Surrogate-model predictions

With ML-r2SCAN, we obtain for F_C–V_C pair in rock-salt TiC a rate-limiting migration barrier of 3.22 eV.
With ML-predicted r2SCAN, we obtain for the +2 state of Te interstitial in wurtzite BeO a hopping barrier for long-range diffusion of 1.59 eV.
With ML-r2SCAN, we obtain for interstitial Fe atoms with charge +2 in HfZrO4 (Pc) (ordered ferroelectric) a rate-limiting migration barrier of 2.34 eV.
With ML-HSE06, we obtain for the +1 state of Pd in interstitial configuration in silicon a diffusion barrier of 0.29 eV.
Calculations on diffusing Cl interstitials [+1] in bulk 2H-MoS2 with estimated HSE06 yield a kinetic barrier to long-range diffusion of 0.78 eV.
With estimated r2SCAN, we obtain for Sc on the Cd site paired with a Cd vacancy with charge -1 in CdTe (F-43m) (zinc-blende) a migration barrier of 1.22 eV.
With surrogate HSE06, we obtain for Co(i) carrying total charge 0 in YF3 (Pnma) (orthorhombic) a migration barrier of 0.69 eV.
Calculations on interstitial Mn diffusion in InGaZnO4 (P2/m) (ordered crystalline, charge +1) with ML-estimated r2SCAN yield a kinetic barrier to long-range diffusion of 0.67 eV.
Calculations on the C interstitial with charge +2 in θ-Al2O3 with ML-estimated HSE06 yield a long-range migration barrier of 1.36 eV.
Calculations on diffusing Mn interstitials in the +1 charge state in SnO (P4/nmm) (tetragonal) with surrogate r2SCAN yield a migration barrier of 0.65 eV.
Calculations on Mn(i), q = +1 in Ge (Fd-3m) (diamond-cubic) with ML-estimated r2SCAN yield a diffusion barrier of 0.33 eV.
With ML-predicted HSE06, we obtain for Ni on interstitial sites [+2] in ZnSe (zinc-blende) a long-range migration barrier of 0.56 eV.
Calculations on Mn(i) with charge 0 in SiC (3C) with ML-r2SCAN yield a migration barrier of 2.39 eV.
With estimated r2SCAN, we obtain for substitutional Sn on the Zn sublattice diffusing with a Zn vacancy in the -2 charge state in zinc-blende ZnTe a migration barrier of 1.57 eV.
With ML-estimated HSE06, we obtain for migration of interstitial silicon in ZnO (P63mc) (wurtzite, charge 0) a migration barrier of 0.99 eV.
Calculations on Cr(i) in the +1 charge state in GeO2 (P42/mnm) (rutile) with estimated HSE06 yield a migration barrier of 0.58 eV.
Calculations on the +3 state of the N interstitial in zinc-blende BAs with ML-predicted HSE06 yield a rate-limiting migration barrier of 1.73 eV.
With ML-estimated r2SCAN, we obtain for diffusing Mn interstitials carrying total charge +1 in GaP (zinc-blende) a hopping barrier for long-range diffusion of 0.56 eV.
Calculations on the interstitial Fe atom with charge 0 in anatase TiO2 with estimated r2SCAN yield a migration barrier of 0.73 eV.
Calculations on the +2 state of interstitial S atoms in AlN (wurtzite) with estimated HSE06 yield a migration barrier of 1.74 eV.
With ML-r2SCAN, we obtain for interstitial Ti atoms in the +1 charge state in GaSb (F-43m) (zinc-blende) a migration energy of 1.34 eV.
With surrogate HSE06, we obtain for the Co interstitial [-1] in bulk hexagonal BN an activation energy for migration of 0.24 eV.
Calculations on the +1 state of interstitial Ta in rutile SnO2 with ML-estimated r2SCAN yield a long-range migration barrier of 1.6 eV.
Calculations on cobalt migration by the interstitial mechanism in SiGe (F-43m) (ordered zinc-blende, charge +1) with surrogate r2SCAN yield a diffusion barrier of 0.61 eV.
Calculations on S migration by the vacancy mechanism in ZrSiO4 (I41/amd) (zircon-type, on O's site, paired with a vacancy of O, charge +2) with ML-estimated r2SCAN yield a rate-limiting migration barrier of 2.44 eV.
Calculations on interstitial Re, q = +1 in Y3Al5O12 (Ia-3d) (garnet) with ML-HSE06 yield a kinetic barrier to long-range diffusion of 1.39 eV.
With ML-r2SCAN, we obtain for Mo interstitial [0] in LaAlO3 (R-3c) (rhombohedral) a migration barrier of 1.43 eV.
With ML-r2SCAN, we obtain for vacancy-mediated Be_N (V_N partner) in TaN (WC-type) an energy barrier for diffusion (excluding formation) of 4.59 eV.
Calculations on Zn on interstitial sites in the 0 charge state in ZrO2 (monoclinic) with ML-predicted r2SCAN yield a hopping barrier for long-range diffusion of 2.1 eV.
With estimated r2SCAN, we obtain for interstitially diffusing He in rock-salt TiN an activation energy for migration of 0.73 eV.
Calculations on the +2 state of Si on As moving with a neighbouring V_As in GaAs (zinc-blende) with ML-estimated r2SCAN yield an energy barrier for diffusion (excluding formation) of 2.21 eV.
With ML-r2SCAN, we obtain for Bi_Cu bound to a nearest-neighbour Cu vacancy in Cu (Fm-3m) (fcc) a rate-limiting migration barrier of 0.91 eV.